YSmO2Te (P3m1), temperature: 300; ML-r2SCAN; direction-averaged phonon thermal conductivity of the isotopically pure crystal at 300 K from the Boltzmann transport equation with r2SCAN 8 W/m-K
CdZn₃S₄ (I4̄2m), temperature: 300; ML-r2SCAN+rVV10; direction-averaged phonon thermal conductivity of the isotopically pure crystal at 300 K from the Boltzmann transport equation with r2SCAN 14 W/m-K
ZnHo2O4 (Pnma); ML-r2SCAN; direction-averaged phonon thermal conductivity of the isotopically pure crystal at 300 K from the Boltzmann transport equation with r2SCAN 4 W/m-K
BaCu₂Si₂B₇ (Pnma), at 300 K; ML-r2SCAN; lattice thermal conductivity κ_pure of isotopically pure material 10 W/m-K
phosphorus pentasulfide (C2/c), at 300 K; ML-r2SCAN+rVV10; lattice thermal conductivity κ_pure of isotopically pure material 1.6 W/m-K
C12H12N4NiO4 (Fddd), at 300 K; ML-r2SCAN; lattice thermal conductivity κ_pure of isotopically pure material 2.0 W/m-K
Tl₂Pb₂Pt₂O₇ (P1̄); ML-r2SCAN; direction-averaged phonon thermal conductivity of the isotopically pure crystal at 300 K from the Boltzmann transport equation with r2SCAN 1.4 W/m-K
LuClO4 (C2/c), at 300 K; ML-r2SCAN; lattice thermal conductivity κ_pure of isotopically pure material 4 W/m-K
AcY₂TeSe₂Cl₃ (P2₁/c); ML-r2SCAN+rVV10; direction-averaged phonon thermal conductivity of the isotopically pure crystal at 300 K from the Boltzmann transport equation with r2SCAN 1.3 W/m-K
CoFe₂F₈ (C2/m), at 300 K; ML-r2SCAN+U; lattice thermal conductivity κ_pure of isotopically pure material 4 W/m-K
titanium(IV) nitride (I4̄3d), at 300 K; ML-r2SCAN; lattice thermal conductivity κ_pure of isotopically pure material 8 W/m-K
CrTi₃(PO₄)₆ (R3), at 300 K; ML-r2SCAN; lattice thermal conductivity κ_pure of isotopically pure material 1.5 W/m-K